None of the values below was calculated or measured; each is a machine-learned estimate of what the named method would yield. Some random noise has been added.

Applied to Cu(001) on SiO2(101) (α-cristobalite type) with 0.62 ML of Si between them (remark: not checked against measurements), surrogate r2SCAN gives the work of separation (relaxed separated slabs minus the joined interface, per unit area, with the impurity on its preferred side) as about 0.14 J m⁻².
Checked the surrogate HSE06 complex binding energy (neutral defects, positive means attraction) for a Te_{O}-Wᵢ pair in baddeleyite (zirconia) and got about -0.1 eV.
Q: What is the surrogate r2SCAN solute segregation energy (energy with the dopant at its preferred interface site less that with it in the semiconductor) for the Mg (hcp)/Ge(001) interface with Nb at an interstitial site (remark: an idealized interface)? A: about -2.3 eV.
Applied to the vacancy-H pair (Vac_O–H_i) in rutile GeO2, surrogate HSE06 gives the association energy (energy cost of separating the pair) for neutral pair from neutral constituents as 1.4 eV.
The surrogate HSE06 prediction for the association energy (neutral defects, positive means attraction) of a Bi_O-Al_i pair in hexagonal lanthanum oxide is 3.09 eV.
In surrogate HSE06, the pairing energy (positive means attraction) for neutral pair from neutral constituents associated with a defect pair of a Bi-for-Ge substitution and a W-for-Si substitution in zinc-blende GeSi (ordered alloy structure) is 1.49 eV.
Within the surrogate r2SCAN+rVV10 approximation, the relaxed separation energy per unit area for Nb(110) bonded to ZrO2(100) (polar orthorhombic hafnia type) with 10.4 N atoms per square nanometre in between (remark: this method failed a lab check: a work of adhesion's change between two substrates) takes the value 2.3 J m⁻².
For an interstitial titanium atom paired with selenium substituting for nitrogen in zincblende BN, the pairing energy for neutral defects (isolated defects minus complex) expected from surrogate HSE06 is 0.9 eV.
What does surrogate r2SCAN give for the best-site segregation energy (interface minus semiconductor interior) of one Co atom in an interstitial position located at the Si(001)/YB2 (relaxed from COD 1510853) boundary (remark: an idealized interface)? -2.12 eV.
The entry for Mo(110) in contact with rock salt-type CaO(110) across an interface containing S at 3/4 monolayer coverage (remark: this method failed a lab check: a work of adhesion's change between two substrates) records the surrogate r2SCAN+rVV10 relaxed film-substrate work of separation as 1.0 J m⁻².
The value we adopt for the surrogate r2SCAN+rVV10 relaxed work of adhesion of Cr(110) on Fe2P-type Pd2Si(11-21) with Si at an areal density of 12.2 nm^-2 between them (remark: this method has passed no lab check, and failed one on pairs that react) is 2.48 J m⁻².
